Estimates from a network trained on simulations for possibly hypothetical materials (not first-principles results).

We ran ML-r²SCAN on a pair of Ge_Ru and Ru_Ge antisite defects in Sc$_{2}$RuGe$_{3}$ (space group P6$_{3}$/mmc) (charge: 0) and found that its E$_{f}$ (close antisite pair) is 1.71 eV.

We ran ML-r²SCAN on a pair of Si_Mn and Mn_Si antisite defects in Nb$_{4}$MnSi$_{3}$ (space group I4/mcm) (charge: 0) and found that its E$_{f}$ (close antisite pair) is 1.79 eV.

We ran ML-r²SCAN+rVV10 on Na and Sb on each other's sites in NaSbO2 (space group P-1) (charge: 0) and found that its E$_{f}$ (close antisite pair) is 1.40 eV.

We ran ML-r²SCAN on a pair of La_Y and Y_La antisite defects in YLa$_{2}$ (space group P6/mmm) (charge: 0) and found that its E$_{f}$ (close antisite pair) is 0.16 eV.